Estimates, from a fitted model

# ML-estimated highest phonon frequency [cm⁻¹]; ML-estimated characteristic Debye temperature [kelvins]
GdLuO₃ 625, 390
KRhC₂ 1860, 260
RbGaSe₂ 273, 170
CsSeHfN (Pnma) 703, 180
CeSi₈ 460, 470
Tl0.96Cs0.04LuSe2 170, 180
Sc₀.₉₅V₀.₀₅N₀.₈₇O₀.₁ 575, 750
KPb₁.₉₄Sn₀.₀₆C₂O₆F 1478, 270
VCoO₄ 919, 520
TbHg₃As₃ 217, 180
ZrSnSe₄ 263, 200
Fe₃Si₂S₆ 588, 340
Na₀.₉₅K₀.₀₅F (Fm-3m) 280, 470
LiRb3(IrO3)2 (C2/m) 714, 240
Lu₀.₉₈Dy₀.₀₂H₁.₉₆Ge₀.₀₂ 1224, 370
LaCr₇O₁₂ (C2/m) 699, 640